These notes report only estimates from a machine-learned model of what the named methods would give, not calculations or measurements. Some random noise has been added.

ML-r2SCAN+rVV10 | the Ag(111)/fluorite-type NiSi2(111) stack with 8.0 atoms/nm² of C between the layers (remark: this method has passed no lab check, and failed one on pairs that react) | separation energy per unit area (after relaxation, impurity kept on the side that minimizes the energy) | about 1.17 J/m2
We report the ML-r2SCAN work of separation for the Fe(110)/NiGe(011) (MnP structure) interface with a sheet density of 7.5e14 Cl atoms per cm² (remark: not checked against measurements) as 0.0 J/m².
Estimated relaxed film-substrate work of separation for Cr(110) deposited over an amount of Cl equivalent to 0.80 ML on TiSi-ended Ti5Si3(10-11) (Mn5Si3 structure) (remark: this method has passed no lab check, and failed one on pairs that react) (ML-r2SCAN+rVV10): about 1.76 J/m².
The ML-r2SCAN data give the work of separation for the Ir(111)/baddeleyite-type ZrO2(111) interface with F at an areal density of 3.0 nm^-2 (remark: not checked against measurements) as 0.8 J/m2.
[ML-r2SCAN+rVV10] The work of separation (relaxed, with the impurity staying on whichever surface gives the lower energy) for Ru(0001)/matlockite-type BiOCl(001) with 6.6e14 atoms/cm² of Cr between film and substrate (remark: this method failed a lab check: a work of adhesion's change between two substrates) is 1.1 J/m2.
The ML-r2SCAN+rVV10 value of the work of separation for Bi(0001) on rock salt-type VC(001) with P at a coverage of 0.83 ML between them (remark: this method has passed no lab check, and failed one on pairs that react) is 0.4 J/m2.
We report the ML-r2SCAN+rVV10 work of separation (relaxed separated slabs minus the joined interface, per unit area, with the impurity on its preferred side) for an interface holding an amount of C equivalent to 0.33 ML between Ir(001) and ZrO2-ended BaZrO3(001) (cubic perovskite structure) (remark: this method failed a lab check: a work of adhesion's change between two substrates) as about 1.81 J/m2.
The ML-r2SCAN result for the impurity-modified work of separation of Ca(001) on rhenium diboride-type ReB2(11-20) with 4.5 atoms of Zr per square nanometre where the two meet (remark: not checked against measurements) is 2.11 J/m2.
Within the ML-r2SCAN+rVV10 approximation, the relaxed work of adhesion for the In(101)/RuO2(110) (rutile structure) interface after the addition of 11.2 atoms/nm² of B (remark: this method has passed no lab check, and failed one on pairs that react) takes the value about 1.14 J/m².
With ML-r2SCAN+rVV10, the work of separation (relaxed separated slabs minus the joined interface, per unit area, with the impurity on its preferred side) for the Cu(111)/WO3(010) (monoclinic tungsten trioxide structure) boundary decorated with F at 0.50 monolayer coverage (remark: this method failed a lab check: a work of adhesion's change between two substrates) is 0.9 J/m².
